Surrogate-model predictions

With ML-predicted r2SCAN+rVV10, we obtain for a film of BaAg5(11-21) on Pd4Se(001) an ideal work of separation of 2.91 J m-2. Calculations on a film of ThN(100) on BaSnO3(100) with ML-predicted r2SCAN+rVV10 (remark: this method failed a lab check: work of separation) yield an ideal work of separation of 2.96 J m-2. With ML-predicted r2SCAN+rVV10, we obtain for a film of NiAl(110) on NiGe(101) an ideal work of separation of 2.97 J m-2. Calculations on a film of HgIn(01-12) on HfN(100) with ML-predicted r2SCAN+rVV10 yield an ideal work of separation of 1.58 J m-2. With ML-predicted r2SCAN+rVV10, we obtain for a film of V2B3(111) on BaBr2(001) (remark: this method failed a lab check: work of separation) an ideal work of separation of 0.69 J m-2. With ML-predicted r2SCAN+rVV10, we obtain for RuO2(101) covered by Be(0001) (remark: this method has passed no lab check, and failed one on pairs that react) an ideal work of separation of 4.07 J m-2. Calculations on a film of Cr3C2(001) on Cu2ZnSiTe4(001) with ML-predicted r2SCAN+rVV10 (remark: this method failed a lab check: work of separation) yield an ideal work of separation of 1.94 J m-2. With ML-predicted r2SCAN+rVV10, we obtain for a film of LaNi2(100) on Ta3AlC2(0001) an ideal work of separation of 3.8 J m-2. With ML-predicted r2SCAN+rVV10, we obtain for P4/nmm CuMnAs(001) on Fd-3m Si(110) (remark: this method failed a lab check: work of separation) an ideal work of separation of 2.88 J m-2. With ML-predicted r2SCAN+rVV10, we obtain for a film of NiSi(111) on CuAl(001) an ideal work of separation of 3.41 J m-2. With ML-predicted r2SCAN+rVV10, we obtain for Li2CO3(001) covered by NiAl(110) (remark: this method failed a lab check: a work of adhesion's change between two substrates) an ideal work of separation of 0.39 J m-2. Calculations on Sr(001) on CaMoO4(112) (scheelite structure) with ML-predicted r2SCAN+rVV10 (remark: this method failed a lab check: a work of adhesion's change between two substrates) yield an ideal work of separation of 1.05 J m-2. Calculations on a film of In(101) on PrMg(110) with ML-predicted r2SCAN+rVV10 yield an ideal work of separation of 1.73 J m-2. Calculations on a film of Mo3Ga(100) on GaAs(100) with ML-predicted r2SCAN+rVV10 (remark: this method failed a lab check: work of separation) yield an ideal work of separation of 2.83 J m-2. Calculations on a film of Ti2N(210) on MnIr(101) with ML-predicted r2SCAN+rVV10 yield an ideal work of separation of 3.84 J m-2. Calculations on a film of SrMoO4(001) on BaSrTi2O6(110) [perovskite (100)] with ML-predicted r2SCAN+rVV10 yield an ideal work of separation of 1.25 J m-2.